Estimated by a model fitted to DFT

ML-estimated r2SCAN+rVV10 predicts that Ia-3 In2O3(110) on R-3 Ba2BiSbO6(10-14) has a work of separation of 1.2 J m-2.
ML-estimated r2SCAN+rVV10 gives I41md TaP(103) on Fm-3m ZrO2(110) (remark: this method failed a lab check: work of separation) a work of separation of 1.2 J m-2.
ML-estimated r2SCAN+rVV10 gives ZnO(11-20) (P6_3mc) with a Sn(100) (I4_1/amd) overlayer (remark: this method failed a lab check: work of separation) a work of separation of 0.9 J m-2.
ML-estimated r2SCAN+rVV10 gives Fm-3m HoTe(100) on F-43m CdSe(100) (remark: this method failed a lab check: work of separation) a work of separation of 1.1 J m-2.
ML-estimated r2SCAN+rVV10 predicts that MnPS3(001) (C2/m) with a NbAu2(10-10) (P6/mmm) overlayer (remark: this method failed a lab check: work of separation) has a work of separation of 2 J m-2.
ML-estimated r2SCAN+rVV10 predicts that TaIrTe4(001) (Pmn2_1) with a ZrW2(100) (Fd-3m) overlayer has a work of separation of 1.8 J m-2.
ML-estimated r2SCAN+rVV10 predicts that LiC(011) (Immm) with a Pd7Se4(010) (P2_12_12) overlayer (remark: this method failed a lab check: work of separation) has a work of separation of 1.3 J m-2.
ML-estimated r2SCAN+rVV10 gives P42/mnm SnO2(100) on Imm2 SrSi6N8(010) a work of separation of 2.4 J m-2.